Machine-learning estimates for known or invented materials

When amorphous Si85Zr15 oxynitride with 86% N is calculated with ML-r2SCAN meta-GGA (remark: a learned potential made the glass), the static relative permittivity is 10.5.
We ran ML-r2SCAN meta-GGA on a-Ge39Te36Se19As6 (remark: a learned potential made the glass) and found that its static relative permittivity is 21.2.
We ran ML-r2SCAN meta-GGA on a-Te57Ga28Sb15 (remark: a learned potential made the glass) and found that its static relative permittivity is 22.1.
When amorphous Al2O3/GeO2-doped SnO2 (12.4 mol% Al2O3 and 6.7 mol% GeO2) is calculated with ML-r2SCAN meta-GGA (remark: a learned potential made the glass), the static relative permittivity is 13.3.
When amorphous Sb32Ge17Se51 is calculated with ML-r2SCAN meta-GGA (remark: a learned potential made the glass), the static relative permittivity is 22.7.
When amorphous Ge46Te43S11 is calculated with ML-r2SCAN meta-GGA (remark: a learned potential made the glass), the static relative permittivity is 28.4.
We ran ML-r2SCAN meta-GGA on a-Sn0.63In0.27Zn0.1O1.765 (remark: a learned potential made the glass) and found that its static relative permittivity is 15.1.
We ran ML-r2SCAN meta-GGA on amorphous Ta60Al40 oxide (remark: a learned potential made the glass) and found that its static relative permittivity is 13.1.
We ran ML-r2SCAN meta-GGA on amorphous Al71K15Sr14 oxide (remark: a learned potential made the glass) and found that its static relative permittivity is 8.4.
We ran ML-r2SCAN meta-GGA on a-TiO2-Al2O3-SiO2 (23.8 mol% SiO2 and 19 mol% Al2O3, balance TiO2) (remark: a learned potential made the glass) and found that its static relative permittivity is 13.3.
When amorphous Te73C27 oxide is calculated with ML-r2SCAN meta-GGA (remark: a learned potential made the glass), the static relative permittivity is 20.0.
When amorphous Hf78Ti22 oxide is calculated with ML-r2SCAN meta-GGA (remark: a learned potential made the glass), the static relative permittivity is 21.0.
When a-Hf0.61Al0.39O1.52N0.19 is calculated with ML-r2SCAN meta-GGA (remark: a learned potential made the glass), the static relative permittivity is 16.2.
When amorphous Hf53Ba47 oxide is calculated with ML-r2SCAN meta-GGA (remark: a learned potential made the glass), the static relative permittivity is 15.6.
We ran ML-r2SCAN meta-GGA on a-WO3-B2O3-CaO (28.6 mol% CaO and 19 mol% B2O3, balance WO3) (remark: a learned potential made the glass) and found that its static relative permittivity is 8.4.
When amorphous Zr50Hf39Zn11 oxide is calculated with ML-r2SCAN meta-GGA (remark: a learned potential made the glass), the static relative permittivity is 21.5.
When amorphous Al57Si25Mo18 oxide is calculated with ML-r2SCAN meta-GGA (remark: a learned potential made the glass), the static relative permittivity is 7.6.
When a-GeO2-Ga2O3 (30.7 mol% Ga2O3, balance GeO2) is calculated with ML-r2SCAN meta-GGA (remark: a learned potential made the glass), the static relative permittivity is 8.9.
When amorphous Bi58Si34Ti8 oxide is calculated with ML-r2SCAN meta-GGA (remark: a learned potential made the glass), the static relative permittivity is 18.3.
We ran ML-r2SCAN meta-GGA on amorphous Y2O3/B2O3-doped SiO2 (11.5 mol% Y2O3 and 3.4 mol% B2O3) (remark: a learned potential made the glass) and found that its static relative permittivity is 6.07.
When a-Na2O-HfO2-ZrO2 (36.1 mol% Na2O and 17.7 mol% ZrO2, balance HfO2) is calculated with ML-r2SCAN meta-GGA (remark: a learned potential made the glass), the static relative permittivity is 13.6.
When amorphous SiO2/In2O3-doped MgO (9.3 mol% SiO2 and 3.1 mol% In2O3) is calculated with ML-r2SCAN meta-GGA (remark: a learned potential made the glass), the static relative permittivity is 10.0.
When amorphous Si58Zr25Al17 oxide is calculated with ML-r2SCAN meta-GGA (remark: a learned potential made the glass), the static relative permittivity is 7.11.
When a-MgO-ZrO2 (26 mol% ZrO2, balance MgO) is calculated with ML-r2SCAN meta-GGA (remark: a learned potential made the glass), the static relative permittivity is 14.5.